Predictions of a model fitted to DFT for known or invented materials

At the ML-r²SCAN with HSE06's shift level, glassy SiTaLaOx (Si:Ta:La = 53:34:13) (remark: a learned potential made the glass; this method failed a lab check) shows a predicted E_Tauc of 5.25 eV.

At the ML-r²SCAN level, monoclinic Cr2Cu2H3NaO10 in No. 12 shows a conduction-band effective mass of 10.9 mₑ.

According to ML-r²SCAN, non-crystalline Ca–Zr–B (82 at.% Ca, 12 at.% Zr and 6 at.% B) (remark: a learned potential made the glass) has a formation energy relative to the pure elements of 0.10 eV per atom.

At the ML-r²SCAN+rVV10 level, the ZrS2 monolayer/NbSe2 interface shows a work of separation without relaxation of 0.25 J/m².

According to ML-r²SCAN+rVV10 with HSE06 band edges, a Ti3InN(100) contact to Sr2GeSe4(100) (remark: this method failed a lab check) has a barrier height Φ_Bn of 0.57 eV.

According to ML-r²SCAN, hexagonal CsTe3Th2 in No. 194 has a formation enthalpy of -1.34 eV per atom.

At the ML-r²SCAN+rVV10 with HSE06 band edges level, the Bi2Te3 monolayer/Sn(100) interface (remark: this method failed a lab check) shows a barrier height Φ_Bn of -0.65 eV.

At the ML-r²SCAN+rVV10 level, Mo2C(101) on top of Si(110) (remark: this method failed a lab check) shows a work of interfacial separation of 3.61 J/m².

According to ML-r²SCAN, tetragonal Cu2MgSiTe4 in No. 121 has an isotope-pure κ_ph at room temperature, averaged over directions (BTE, r2SCAN) of 6.3 W/m-K.

According to ML-r²SCAN, monoclinic CrHf4N5 in No. 12 has a shear modulus G of 168 GPa.

At the ML-r²SCAN level, a (01-13) slab of trigonal AlAs7Be3Ti4 in No. 156 shows a surface energy σ of 0.91 J/m².

At the ML-r²SCAN+rVV10 with HSE06 band edges level, the point defect Mg_{Cu} in monoclinic CdCu2GeSe3Te in No. 8 (at the allowed chemical potentials that minimize its formation energy) (remark: further charges may be stable) shows a defect formation energy at mid-gap of 0.61 eV.

According to ML-r²SCAN+rVV10 with HSE06 band edges, MgS(100) grown on Ge3N4(10-10) has an E_v(MgS) - E_v(Ge3N4) of 0.05 eV.

According to ML-r²SCAN+U and HSE06, triclinic Ca2NbO6V in No. 2 has a static dielectric constant κ of 31.7.

According to ML-r²SCAN+rVV10, a (111) slab of monoclinic zinc phosphorus triselenide in No. 12 has a surface energy σ of 0.29 J/m².

According to ML-r²SCAN+rVV10, RbYS2(0001) on top of Y3Ge4(001) (remark: this method failed a lab check) has a work of interfacial separation of 0.29 J/m².

At the ML-r²SCAN level, monoclinic CdCu2Se3SiTe in No. 8 (remark: without LO-TO splitting) shows an ω_max(Γ) of 400 cm⁻¹.

According to ML-r²SCAN with HSE06 band edges, the point defect Ge_{As} in monoclinic zinc diarsenide (at the allowed chemical potentials that minimize its formation energy) (remark: further charges may be stable) has a defect formation energy at mid-gap of 0.63 eV.

According to ML-r²SCAN, a crystalline Hf gate electrode on amorphous HfSiO4, with 4.5 interfacial O atoms per nm² (remark: a learned potential made the glass) has an ideal work of separation with unrelaxed surfaces of 2.26 J/m².

At the ML-RPBE level, the (110) surface of AlGa7P8 in F-43m shows an adsorption energy of atomic hydrogen at the GGA-RPBE level of 0.42 eV.

At the ML-r²SCAN level, Cs5OCl2F in Cmc21 shows a static dielectric constant κ of 8.3.

At the ML-r²SCAN with HSE06 band edges level, the GaSb(100)/LaTe interface (remark: this method failed a lab check) shows a barrier height Φ_Bn of 0.35 eV.

According to ML-r²SCAN+U+rVV10, a (011) slab of triclinic AgF6W in No. 2 has an ionization potential (IP) of 6.69 eV.

At the ML-r²SCAN+D3 level, amorphous As32Sb19Ge4S45 (remark: a learned potential made the glass) shows an energy of formation (E_form) of -0.08 eV per atom.